# Surrogate-model predictions for known or invented materials (not calculations)

| Crystal | Method | Remark | Formation energy per atom [eV/atom] |
|---|---|---|---|
| amorphous Hf40Si33B27 oxynitride with 50% N | ML-r2SCAN+rVV10 | a learned potential made the glass | -2.17 |
| Zn<sub>19.1</sub>W<sub>9.4</sub>Si<sub>4.3</sub>P<sub>3.2</sub>O<sub>64</sub> glass | ML-r2SCAN+rVV10 | a learned potential made the glass | -2.13 |
| Sn<sub>19.8</sub>In<sub>13</sub>Ga<sub>3.2</sub>O<sub>64</sub> glass | ML-r2SCAN+rVV10 | a learned potential made the glass | -1.78 |
| B<sub>22</sub>Al<sub>18</sub>O<sub>60</sub> glass | ML-r2SCAN+rVV10 | a learned potential made the glass | -2.81 |
| Si<sub>25.3</sub>Ge<sub>8</sub>O<sub>66.7</sub> glass | ML-r2SCAN+rVV10 | a learned potential made the glass | -2.66 |
| SiN:H glass (68 at.% Si, 12 at.% N and 20 at.% H, 2.023 g/cm3) | ML-r2SCAN+rVV10 | a learned potential made the glass | 0.00 |
| Ti<sub>17.7</sub>Zr<sub>12</sub>Si<sub>3.7</sub>O<sub>66.7</sub> glass | ML-r2SCAN+rVV10 | a learned potential made the glass | -3.39 |
| ZnSbSe glass (atomic ratio Zn:Sb:Se = 25:13:62) | ML-r2SCAN+rVV10 | a learned potential made the glass | -0.36 |
| InAsSe glass (atomic ratio In:As:Se = 5:46:49) | ML-r2SCAN+rVV10 | a learned potential made the glass | -0.06 |
| Zn<sub>22.9</sub>Hf<sub>14.6</sub>Ga<sub>4.2</sub>O<sub>58.3</sub> glass | ML-r2SCAN+rVV10 | a learned potential made the glass | -2.51 |
| P<sub>21.4</sub>Ba<sub>10</sub>La<sub>2</sub>O<sub>66.6</sub> glass | ML-r2SCAN+rVV10 | a learned potential made the glass | -2.79 |
| AgGeSeS glass (atomic ratio Ag:Ge:Se:S = 18:39:20:23) | ML-r2SCAN+rVV10 | a learned potential made the glass | -0.10 |
| non-crystalline CoFeSiB (atomic ratio Co:Fe:Si:B = 44:42:2:12) | ML-r2SCAN | a learned potential made the glass | 0.03 |
| In<sub>25.9</sub>Hf<sub>9.7</sub>Zn<sub>3.1</sub>O<sub>61.3</sub> glass | ML-r2SCAN+rVV10 | a learned potential made the glass | -2.31 |
| GeSbTe glass (atomic ratio Ge:Sb:Te = 24:55:21) | ML-r2SCAN+rVV10 | a learned potential made the glass | 0.11 |
| HfSeS glass (atomic ratio Hf:Se:S = 25:60:15) | ML-r2SCAN+rVV10 | a learned potential made the glass | -1.18 |
| W–Y–La–O–N glass (19.9 at.% W, 8.6 at.% Y, 5.8 at.% La, 34.8 at.% O and 30.9 at.% N) | ML-r2SCAN+rVV10 | a learned potential made the glass | -2.13 |
| Si<sub>21.6</sub>K<sub>12.6</sub>B<sub>6.5</sub>O<sub>59.3</sub> glass | ML-r2SCAN+rVV10 | a learned potential made the glass | -2.76 |
| AgSeS glass (atomic ratio Ag:Se:S = 25:15:60) | ML-r2SCAN+rVV10 | a learned potential made the glass | 0.08 |
| amorphous Ni44B25Ti31 | ML-r2SCAN | a learned potential made the glass | -0.39 |
| Si–Lu–Al–O–N glass (28.6 at.% Si, 5.1 at.% Lu, 2.5 at.% Al, 54.2 at.% O and 9.6 at.% N) | ML-r2SCAN+rVV10 | a learned potential made the glass | -2.75 |
| amorphous Hf41Si41N18 at 2.857 g/cm³ | ML-r2SCAN+rVV10 | a learned potential made the glass | -0.58 |
| In<sub>28.5</sub>Nb<sub>6.3</sub>Si<sub>2.2</sub>O<sub>63</sub> glass | ML-r2SCAN+rVV10 | a learned potential made the glass | -2.10 |
| non-crystalline ZrWB (atomic ratio Zr:W:B = 54:9:37) | ML-r2SCAN | a learned potential made the glass | -0.24 |